Surrogate-model predictions

ML-predicted HSE06 predicts that Sr at a site normally held by Si in the first coordination shell of interstitial Cu in alpha-quartz SiO2 (space group P3221) (remark: shallow levels aren't counted) has a transition level above valence band (+1/0) of 2.39 eV.